Values estimated by a neural network for real and hypothetical materials

At the ML-r²SCAN with hybrid band edges level, a-B<sub>0.6</sub>Nb<sub>0.4</sub>O<sub>1.9</sub> on a GaAs substrate (remark: a learned potential made the glass; this method failed a lab check) shows a CBO (B<sub>0.6</sub>Nb<sub>0.4</sub>O<sub>1.9</sub> relative to GaAs) of 1.01 eV.
At the ML-r²SCAN with hybrid band edges level, a-Be<sub>0.9</sub>Si<sub>0.1</sub>O<sub>1.1</sub> on a 4H-SiC substrate (remark: a learned potential made the glass; this method failed a lab check) shows a CBO (Be<sub>0.9</sub>Si<sub>0.1</sub>O<sub>1.1</sub> relative to 4H-SiC) of 2.18 eV.
According to ML-r²SCAN with hybrid band edges, a-Zr<sub>0.6</sub>Y<sub>0.4</sub>O<sub>1.8</sub> on a GaAs substrate (remark: a learned potential made the glass; this method failed a lab check) has a CBO (Zr<sub>0.6</sub>Y<sub>0.4</sub>O<sub>1.8</sub> relative to GaAs) of 1.71 eV.
At the ML-r²SCAN with hybrid band edges level, a-Sn<sub>0.6</sub>Zr<sub>0.4</sub>O<sub>2</sub> on a GaN substrate (remark: a learned potential made the glass; this method failed a lab check) shows a CBO (Sn<sub>0.6</sub>Zr<sub>0.4</sub>O<sub>2</sub> relative to GaN) of -0.27 eV.
According to ML-r²SCAN with hybrid band edges, a-La<sub>0.7</sub>Ca<sub>0.3</sub>O<sub>1.35</sub> on an InGaSb<sub>2</sub> substrate (remark: a learned potential made the glass; this method failed a lab check) has a CBO (La<sub>0.7</sub>Ca<sub>0.3</sub>O<sub>1.35</sub> relative to InGaSb<sub>2</sub>) of 2.75 eV.
At the ML-r²SCAN with hybrid band edges level, a-Zr<sub>0.8</sub>Hf<sub>0.2</sub>O<sub>1.45</sub>N<sub>0.36</sub> on a Si substrate (remark: a learned potential made the glass; this method failed a lab check) shows a CBO (Zr<sub>0.8</sub>Hf<sub>0.2</sub>O<sub>1.45</sub>N<sub>0.36</sub> relative to Si) of 0.80 eV.
At the ML-r²SCAN with hybrid band edges level, amorphous La0.8Th0.2O1.6 on Si3Ge (remark: a learned potential made the glass; this method failed a lab check) shows a CBO (La<sub>0.8</sub>Th<sub>0.2</sub>O<sub>1.6</sub> relative to Si<sub>3</sub>Ge) of 2.07 eV.
At the ML-r²SCAN with hybrid band edges level, a-Al<sub>0.5</sub>Si<sub>0.5</sub>O<sub>1.5</sub>N<sub>0.17</sub> on a monolayer MoTe<sub>2</sub> substrate (remark: a learned potential made the glass; this method failed a lab check) shows a CBO (Al<sub>0.5</sub>Si<sub>0.5</sub>O<sub>1.5</sub>N<sub>0.17</sub> relative to MoTe<sub>2</sub>) of 1.79 eV.
According to ML-r²SCAN with hybrid band edges, amorphous Ti0.7Ga0.3O1.85 on InP (remark: a learned potential made the glass; this method failed a lab check) has a CBO (Ti<sub>0.7</sub>Ga<sub>0.3</sub>O<sub>1.85</sub> relative to InP) of 1.46 eV.
At the ML-r²SCAN with hybrid band edges level, a-Zr<sub>0.7</sub>Mg<sub>0.3</sub>O<sub>1.7</sub> on a 4H-SiC substrate (remark: a learned potential made the glass; this method failed a lab check) shows a CBO (Zr<sub>0.7</sub>Mg<sub>0.3</sub>O<sub>1.7</sub> relative to 4H-SiC) of 0.46 eV.
According to ML-r²SCAN with hybrid band edges, a-Ba<sub>0.7</sub>Ta<sub>0.3</sub>O<sub>1.45</sub> on a GaN substrate (remark: a learned potential made the glass; this method failed a lab check) has a CBO (Ba<sub>0.7</sub>Ta<sub>0.3</sub>O<sub>1.45</sub> relative to GaN) of 1.55 eV.
According to ML-r²SCAN with hybrid band edges, a-AlPO<sub>4</sub> on a Ge substrate (remark: a learned potential made the glass; this method failed a lab check) has a CBO (AlPO<sub>4</sub> relative to Ge) of 4.37 eV.
At the ML-r²SCAN with hybrid band edges level, a-Ti<sub>0.7</sub>Hf<sub>0.3</sub>S<sub>1.71</sub>N<sub>0.19</sub> on a GaAs substrate (remark: a learned potential made the glass; this method failed a lab check) shows a CBO (Ti<sub>0.7</sub>Hf<sub>0.3</sub>S<sub>1.71</sub>N<sub>0.19</sub> relative to GaAs) of 0.66 eV.
According to ML-r²SCAN with hybrid band edges, a-Nb<sub>0.9</sub>Dy<sub>0.1</sub>O<sub>2.4</sub> on a Ge substrate (remark: a learned potential made the glass; this method failed a lab check; 4f levels left out) has a CBO (Nb<sub>0.9</sub>Dy<sub>0.1</sub>O<sub>2.4</sub> relative to Ge) of 1.15 eV.
At the ML-r²SCAN with hybrid band edges level, a-Si<sub>0.9</sub>Er<sub>0.1</sub>O<sub>1.67</sub>N<sub>0.19</sub> on a monolayer WSe<sub>2</sub> substrate (remark: a learned potential made the glass; this method failed a lab check; 4f levels left out) shows a CBO (Si<sub>0.9</sub>Er<sub>0.1</sub>O<sub>1.67</sub>N<sub>0.19</sub> relative to WSe<sub>2</sub>) of 2.06 eV.
At the ML-r²SCAN with hybrid band edges level, a-TiO<sub>1.22</sub>N<sub>0.52</sub> on a monolayer MoS<sub>2</sub> substrate (remark: a learned potential made the glass; this method failed a lab check) shows a CBO (Ti<sub>1</sub>O<sub>1.22</sub>N<sub>0.52</sub> relative to MoS<sub>2</sub>) of 0.32 eV.
At the ML-r²SCAN with hybrid band edges level, a-Y<sub>2</sub>Zr<sub>2</sub>O<sub>7</sub> on a Si substrate (remark: a learned potential made the glass; this method failed a lab check) shows a CBO (Y<sub>2</sub>Zr<sub>2</sub>O<sub>7</sub> relative to Si) of 1.48 eV.
According to ML-r²SCAN with hybrid band edges, a-Zr<sub>0.6</sub>Ca<sub>0.4</sub>O<sub>1.6</sub> on a monolayer WSe<sub>2</sub> substrate (remark: a learned potential made the glass; this method failed a lab check) has a CBO (Zr<sub>0.6</sub>Ca<sub>0.4</sub>O<sub>1.6</sub> relative to WSe<sub>2</sub>) of 2.31 eV.
At the ML-r²SCAN with hybrid band edges level, a-Sc<sub>0.6</sub>Si<sub>0.4</sub>O<sub>1.7</sub> on a GaN substrate (remark: a learned potential made the glass; this method failed a lab check) shows a CBO (Sc<sub>0.6</sub>Si<sub>0.4</sub>O<sub>1.7</sub> relative to GaN) of 2.78 eV.
At the ML-r²SCAN with hybrid band edges level, a-Ho<sub>0.6</sub>Si<sub>0.4</sub>N<sub>1.13</sub> on a monolayer MoTe<sub>2</sub> substrate (remark: a learned potential made the glass; this method failed a lab check; 4f levels left out) shows a CBO (Ho<sub>0.6</sub>Si<sub>0.4</sub>N<sub>1.13</sub> relative to MoTe<sub>2</sub>) of 1.54 eV.
At the ML-r²SCAN with hybrid band edges level, amorphous Ti0.7Si0.3O2 on monolayer MoS2 (remark: a learned potential made the glass; this method failed a lab check) shows a CBO (Ti<sub>0.7</sub>Si<sub>0.3</sub>O<sub>2</sub> relative to MoS<sub>2</sub>) of 0.89 eV.
At the ML-r²SCAN with hybrid band edges level, a-Hf<sub>2</sub>Tm<sub>2</sub>O<sub>7</sub> on a monolayer WS<sub>2</sub> substrate (remark: a learned potential made the glass; this method failed a lab check; 4f levels left out) shows a CBO (Hf<sub>2</sub>Tm<sub>2</sub>O<sub>7</sub> relative to WS<sub>2</sub>) of 2.59 eV.
According to ML-r²SCAN with hybrid band edges, a-Zr<sub>0.8</sub>Hf<sub>0.2</sub>O<sub>1.22</sub>N<sub>0.52</sub> on a monolayer MoSe<sub>2</sub> substrate (remark: a learned potential made the glass; this method failed a lab check) has a CBO (Zr<sub>0.8</sub>Hf<sub>0.2</sub>O<sub>1.22</sub>N<sub>0.52</sub> relative to MoSe<sub>2</sub>) of 1.18 eV.
At the ML-r²SCAN with hybrid band edges level, a-Zn<sub>0.7</sub>Tb<sub>0.3</sub>O<sub>1.15</sub> on an InAlAs<sub>2</sub> substrate (remark: a learned potential made the glass; this method failed a lab check; 4f levels left out) shows a CBO (Zn<sub>0.7</sub>Tb<sub>0.3</sub>O<sub>1.15</sub> relative to InAlAs<sub>2</sub>) of 0.06 eV.
At the ML-r²SCAN with hybrid band edges level, a-Sc<sub>0.6</sub>Ac<sub>0.4</sub>O<sub>1.5</sub> on a GaN substrate (remark: a learned potential made the glass; this method failed a lab check) shows a CBO (Sc<sub>0.6</sub>Ac<sub>0.4</sub>O<sub>1.5</sub> relative to GaN) of 1.66 eV.
According to ML-r²SCAN with hybrid band edges, amorphous Ga0.8Tm0.2O1.5 on GaAs (remark: a learned potential made the glass; this method failed a lab check; 4f levels left out) has a CBO (Ga<sub>0.8</sub>Tm<sub>0.2</sub>O<sub>1.5</sub> relative to GaAs) of 0.33 eV.
According to ML-r²SCAN with hybrid band edges, a-Si<sub>0.7</sub>Sc<sub>0.3</sub>Te<sub>1.85</sub> on a GaN substrate (remark: a learned potential made the glass; this method failed a lab check) has a CBO (Si<sub>0.7</sub>Sc<sub>0.3</sub>Te<sub>1.85</sub> relative to GaN) of 1.20 eV.
According to ML-r²SCAN with hybrid band edges, amorphous Si0.6Sr0.4S0.97N0.42 on InGaSb2 (remark: a learned potential made the glass; this method failed a lab check) has a CBO (Si<sub>0.6</sub>Sr<sub>0.4</sub>S<sub>0.97</sub>N<sub>0.42</sub> relative to InGaSb<sub>2</sub>) of 2.88 eV.
According to ML-r²SCAN with hybrid band edges, a-Ti<sub>0.9</sub>Hf<sub>0.1</sub>O<sub>2</sub> on a Ge substrate (remark: a learned potential made the glass; this method failed a lab check) has a CBO (Ti<sub>0.9</sub>Hf<sub>0.1</sub>O<sub>2</sub> relative to Ge) of 1.16 eV.
According to ML-r²SCAN with hybrid band edges, a-SiO<sub>1.45</sub>As<sub>0.36</sub> on a GaN substrate (remark: a learned potential made the glass; this method failed a lab check) has a CBO (Si<sub>1</sub>O<sub>1.45</sub>As<sub>0.36</sub> relative to GaN) of 3.19 eV.
At the ML-r²SCAN with hybrid band edges level, a-Si<sub>0.6</sub>Zr<sub>0.4</sub>O<sub>2</sub> on a Ge substrate (remark: a learned potential made the glass; this method failed a lab check) shows a CBO (Si<sub>0.6</sub>Zr<sub>0.4</sub>O<sub>2</sub> relative to Ge) of 3.37 eV.
At the ML-r²SCAN with hybrid band edges level, a-Nb<sub>0.9</sub>La<sub>0.1</sub>O<sub>2.4</sub> on a 4H-SiC substrate (remark: a learned potential made the glass; this method failed a lab check) shows a CBO (Nb<sub>0.9</sub>La<sub>0.1</sub>O<sub>2.4</sub> relative to 4H-SiC) of -0.16 eV.